Approximate values: calculated results with some random noise added.

If you need the segregation energy (from the interior of Ge) for Zn_Ge or Zn_Si at the Si0.5Ge0.5/Ge(001) heterointerface (areal density 0.78 × 10¹⁴ cm⁻²) (remark: the alloy is an ordered stand-in), approximate DFT-r2SCAN gives 0.01 eV.
For diffusion of the S_N-V_N complex in zinc-blende BN (+2 charge state), the migration barrier (in all three dimensions) expected from approximate DFT-r2SCAN is about 7.4 eV.
The entry for a substitutional germanium impurity at the indium site complexed with a substitutional magnesium impurity at the indium site in cubic In2O3 records the approximate PBE0 binding energy (positive if they attract) (Ge_In(+1) + Mg_In(0) → Ge_In–Mg_In(+1)) as 0.3 eV.
If you need the segregation energy (from the interior of Si) for the Si0.75Ge0.25/Si(001) heterojunction with Ga on an interfacial Ge or Si site (areal density 1.69 × 10¹⁴ cm⁻²) (remark: the alloy is an ordered stand-in), approximate DFT-r2SCAN gives about -0.08 eV.
Based on approximate DFT-r2SCAN, the top of the highest hop in which the guest moves for Ga migration by the vacancy mechanism in Nb (Im-3m, bcc, on Nb's site, paired with a vacancy of Nb) is estimated at 0.45 eV.
Turning to monolayer PbO stacked on monolayer YOBr (remark: this method failed a lab check: barrier for holes), the approximate r2SCAN+rVV10 with HSE06 band edges hole barrier from the lower sheet into the upper amounts to -2.68 eV.
The table lists the approximate DFT-r2SCAN transition level above valence band (+1/0) for a substitutional phosphorus impurity at the silicon site complexed with interstitial oxygen in beta-Si3N4 as about 0.60 eV.
The predicted migration barrier (in all three dimensions) for nitrogen diffusing interstitially in rock-salt TiC, using approximate DFT-r2SCAN, is about 3.0 eV.
With approximate r2SCAN with HSE06 band edges, the electron barrier for a GdSi/Si(001) Schottky junction, with Ga segregated at the interface (remark: this method failed its lab check; 4f levels left out) is about 0.4 eV.
